Estimated by a model fitted to DFT

Zr₂Se(100) on a VNi₃(101) substrate
functional: estimated r²SCAN+rVV10
separation work: 3.3 J m⁻²

I-4 Zr3Te(110) on P6/mmm SrPd5(10-10)
functional: estimated r²SCAN+rVV10
separation work: 5.1 J m⁻²

V₃Si(110) on a Ca₃WO₆(10-1) substrate
functional: estimated r²SCAN+rVV10
remark: this method failed a lab check: work of separation
separation work: 2.6 J m⁻²

PtSn₂(111) on a FePt(101) substrate
functional: estimated r²SCAN+rVV10
separation work: 2.2 J m⁻²

Re(0001) in contact with B-terminated YB₂(0001)
functional: estimated r²SCAN+rVV10
remark: this method has passed no lab check, and failed one on pairs that react
ideal work of separation (W_sep): 6.2 J m⁻²

Cmcm CaTi2O4(010) on P4/mmm PdHg(101)
functional: estimated r²SCAN+rVV10
separation work: 1.9 J m⁻²

NiB(111) on a HoMg(100) substrate
functional: estimated r²SCAN+rVV10
separation work: 3.4 J m⁻²

Pm-3m YPt3(100) on Ibam SiSe2(110)
functional: estimated r²SCAN+rVV10
remark: this method failed a lab check: work of separation
separation work: 1 J m⁻²

CuSe₂(101) on a V₂B₃(010) substrate
functional: estimated r²SCAN+rVV10
separation work: 3.7 J m⁻²

Sc₃InN(111) on a Mg₂Sn(111) substrate
functional: estimated r²SCAN+rVV10
remark: this method failed a lab check: work of separation
separation work: 1.3 J m⁻²

BaPd(111) on a fcc Co(111) substrate
functional: estimated r²SCAN+rVV10
separation work: 2.1 J m⁻²

HgCdTe₂(100) [zincblende (110)] on a BAsO₄(100) substrate
functional: estimated r²SCAN+rVV10
separation work: 0.4 J m⁻²

Fm-3m TaC(100) on Fm-3m TiC(100)
functional: estimated r²SCAN+rVV10
separation work: 4.3 J m⁻²

tetragonal PbTiO₃(100) on a ZnCl₂(010) substrate
functional: estimated r²SCAN+rVV10
separation work: 0.7 J m⁻²

Sr(0001) on a Sm₂O₂S(0001) substrate
functional: estimated r²SCAN+rVV10
remark: this method failed a lab check: work of separation
separation work: 1.2 J m⁻²

SrAg₅(0001) on a Ni₃Ge(111) substrate
functional: estimated r²SCAN+rVV10
separation work: 2.5 J m⁻²